amorphous Si0.74Ba0.16Y0.1O1.392N0.265 by ML-r2SCAN+rVV10 (remark: a learned potential made the glass) -> ρ 3.37 g/cm³
amorphous In70Ga19Ge11 oxide by ML-r2SCAN+rVV10 (remark: a learned potential made the glass) -> ρ 6.36 g/cm³
amorphous Si0.88Y0.12O0.833N0.738 by ML-r2SCAN+rVV10 (remark: a learned potential made the glass) -> ρ 3.07 g/cm³
amorphous Zr0.55Al0.45O1.45N0.217 by ML-r2SCAN+rVV10 (remark: a learned potential made the glass) -> ρ 4.62 g/cm³